# Surrogate-model predictions for known or invented materials

We ran ML-DFT-r2SCAN on crystalline HfN on top of amorphous SiO2 (remark: a learned potential made the glass) and found that its W_sep (unrelaxed) is 0.72 J/m2.
We ran ML-HSE06 + spin-orbit coupling on the InAs/Hg0.1875Zn0.25Cd0.3125Mg0.25Se heterojunction on GaAs(001) (remark: this method failed a lab check) and found that its conduction band discontinuity ΔE_c (positive if higher in Hg0.1875Zn0.25Cd0.3125Mg0.25Se) is 0.24 eV.
We ran ML-RPBE on the (001) surface plane of TlI2 (I4/mmm, tetragonal) and found that its carbon adsorption energy calculated with the RPBE functional is 4.69 eV.
When an isolated Sc solute atom in Ni (P63/mmc, hexagonal) is calculated with ML-DFT-r2SCAN, the solution energy E_sol (elemental solute reference) is -0.92 eV.
We ran an ML model of a dielectric-dependent hybrid + spin-orbit coupling on the KNbO3/NaTaO3 heterojunction on GdScO3(001) (remark: this method failed a lab check) and found that its conduction band discontinuity ΔE_c (positive if higher in NaTaO3) is 1.02 eV.
We ran ML-r²SCAN+rVV10 on HfAg4Se4 (P212121, orthorhombic) and found that its estimated band gap is 1.19 eV.
When Cu12Hf8Eu3Sr16 (Pmmn, orthorhombic) is calculated with ML-DFT-r2SCAN, the plasma frequency ω_p is 1.45 eV.
When Rh3Pd35Ir2 (Immm, orthorhombic) is calculated with ML-DFT-PBEsol, the intrinsic resistivity at 300 K is 18.5 micro-ohm cm.